TiFe12B6 in R-3m
functional: ML-r²SCAN
bulk modulus: 202 GPa

Sc2Ag3Zn4In in P-4m2
functional: ML-r²SCAN
bulk modulus: 87 GPa

BiCrTeO6 in P-31c
functional: ML-r²SCAN+U
bulk modulus: 149 GPa

Ir5Sn4Ca in P4/mmm
functional: ML-r²SCAN
bulk modulus: 153 GPa

marcasite-type NiSb2
functional: ML-r²SCAN
bulk modulus: 95 GPa

Ba8La12Cu9Ni6Au5 in Pmm2
functional: ML-r²SCAN
bulk modulus: 37 GPa

URaBa2O6 in Fm-3m
functional: ML-r²SCAN
bulk modulus: 91 GPa

Y2SrPa3 in P4/mmm
functional: ML-r²SCAN
bulk modulus: 44 GPa

Cd2SrSe3 in Imm2
functional: ML-r²SCAN+rVV10
bulk modulus: 38 GPa

Ti3C2N in P4/nmm
functional: ML-r²SCAN
bulk modulus: 275 GPa

Ca9Zn2Ru in I4cm
functional: ML-r²SCAN
bulk modulus: 25 GPa

AlBiAg2S4 in Pmn21
functional: ML-r²SCAN
bulk modulus: 44 GPa

Mo9Sr7As7Se11 in Cmmm
functional: ML-r²SCAN
bulk modulus: 58 GPa

C7H9CuNO7P2 in P-1
functional: ML-r²SCAN+rVV10
bulk modulus: 26 GPa

ZnNbCa3 in P21/m
functional: ML-r²SCAN
bulk modulus: 32 GPa

Pd3TlO4 in Fm-3m
functional: ML-r²SCAN
bulk modulus: 161 GPa

Ra2TeSe in R3m
functional: ML-r²SCAN+rVV10
bulk modulus: 30 GPa

PdIrNi4Ti4 in P4/mbm
functional: ML-r²SCAN
bulk modulus: 198 GPa

MnCu3Se4 in P-43m
functional: ML-r²SCAN
bulk modulus: 33 GPa

Al8NbHf3 in R3m
functional: ML-r²SCAN
bulk modulus: 131 GPa

Ag2AlC in P6222
functional: ML-r²SCAN
bulk modulus: 112 GPa

Pd2Lu2Ge in P4/mbm
functional: ML-r²SCAN
bulk modulus: 107 GPa

MgFe2Pt3 in P4/mmm
functional: ML-r²SCAN
bulk modulus: 186 GPa

FeGa2La3O9 in R3m
functional: ML-r²SCAN
bulk modulus: 186 GPa